# ML estimates for known or invented materials

ML-r²SCAN with HSE06 band edges run on film of CuAl₂ on diamond(001) (remark: this method failed a lab check) finished: ΦBn = 4.64 eV
ML-r²SCAN with HSE06 band edges run on film of Zr₂Si on AlN(0001) (remark: this method failed a lab check) finished: ΦBn = 2.48 eV